Compound	Symmetry	System	Functional	Remark	Result
ZnO (000-1)/Sb interface	-	-	ML-r2SCAN with HSE06 band edges	this method failed a lab check	n-type Schottky barrier 0.73 eV
SiGe (100)/ZrAl3 interface	-	-	ML-r2SCAN with HSE06 band edges	this method failed a lab check	n-type Schottky barrier 0.48 eV
melt-quenched amorphous indium gallium silicon aluminum oxide (In0.45Ga0.28Si0.21Al0.06O1.605)	-	-	ML-r2SCAN+rVV10	a learned potential made the glass	elastic modulus (E) 99 GPa
melt-quenched amorphous Se-As-Ge (26 at.% As and 23 at.% Ge, balance Se)	-	-	an ML model of a learned potential	-	mass per unit volume 4.26 g cm⁻³
hexagonal Nb5N6 (0001)/monoclinic Ba2ZnO3 (001) junction	-	-	ML-r2SCAN+rVV10	this method failed a lab check	W_sep 1.89 J m-2
CaMgSiCN4	Pmn21, no. 31	-	ML-DFT-HSE06	-	static dielectric constant 9.2
NaTaxSb1−xO3 (x = 0.25)/CaSnO3 interface, coherently strained to (001)-oriented Sr0.5Pb0.5Hf0.25Sn0.75O3	-	-	an ML model of a dielectric-dependent hybrid with spin–orbit coupling	this method failed a lab check	CBO (CaSnO3 − NaTa0.25Sb0.75O3) 0.75 eV
Sr3CrF8	Pmmm, no. 47	(111)-oriented surface, from the bulk band edges	ML-r2SCAN+U	-	ionization potential (IP) 4.18 eV
Ca2SnTe3Xe2	P3, no. 143	-	ML-r2SCAN+rVV10	-	CBM effective mass 0.35 m₀
Tc2Os3C	I41/acd, no. 142	pair of Os_Tc and Tc_Os antisite defects, charge: 0	ML-DFT-r2SCAN	-	energy cost of swapping two nearby atoms 0.39 eV
Bi2Mg8O11	C2, no. 5	-	ML-r2SCAN+U	-	direction-averaged coefficient of linear thermal expansion (CLTE) at 300 K 10.5 ppm/°C
film of CoAl (110) on Mg2SiO4 (100)	-	-	ML-r2SCAN+rVV10 with HSE06 band edges	-	n-type Schottky barrier 3.39 eV